Estimates for ideal, clean interfaces

Fe(110)/RuAl(100) interface | ML-estimated r2SCAN+rVV10 | work of separation 4.8 J/m²
P63/mmc WS2(0001) on Fm-3m Rb2Se(110) | ML-estimated r2SCAN+rVV10 | work of separation 0.3 J/m²
Pm-3m YPt3(110) on C2/m Ni3Sn4(001) | ML-estimated r2SCAN+rVV10 | work of separation 3.4 J/m²
Nb(110)–C-ended Ti3AlC(001) interface | ML-estimated r2SCAN+rVV10 (remark: this method has passed no lab check, and failed one on pairs that react) | work of separation 3.9 J/m²
TaP(001)/SrCN2(01-12) interface | ML-estimated r2SCAN+rVV10 (remark: this method failed a lab check: work of separation) | work of separation 1.6 J/m²
P4/mbm Mo3B2(201) on Fd-3m ZnRh2O4(110) | ML-estimated r2SCAN+rVV10 (remark: this method failed a lab check: work of separation) | work of separation 4 J/m²
CuAl2(101)/RbTmS2(10-14) interface | ML-estimated r2SCAN+rVV10 (remark: this method failed a lab check: work of separation) | work of separation 1 J/m²
ErMg(100)/Ti5Si3(0001) interface | ML-estimated r2SCAN+rVV10 | work of separation 2.8 J/m²
CrSb(10-10)/Bi3Se4(0001) interface | ML-estimated r2SCAN+rVV10 | work of separation 0.8 J/m²
Cu3Au(111)–CoSi(001) interface | ML-estimated r2SCAN+rVV10 (remark: this method has passed no lab check, and failed one on pairs that react) | work of separation 2.9 J/m²
ZrC(100)/CrSb(10-10) interface | ML-estimated r2SCAN+rVV10 | work of separation 2 J/m²
Ho(10-11)/VP(10-10) interface | ML-estimated r2SCAN+rVV10 | work of separation 3.3 J/m²
Ta2C(01-11)/ScGe(010) interface | ML-estimated r2SCAN+rVV10 | work of separation 2.5 J/m²
HfB12(111)/Ni3B(010) interface | ML-estimated r2SCAN+rVV10 | work of separation 5.8 J/m²
Pnma Cr3C(011) on I4/mmm TiGa3(001) | ML-estimated r2SCAN+rVV10 | work of separation 4.4 J/m²
ZrW2(110)/rhombohedral LaAlO3(11-20) interface | ML-estimated r2SCAN+rVV10 (remark: this method failed a lab check: work of separation) | work of separation 2.5 J/m²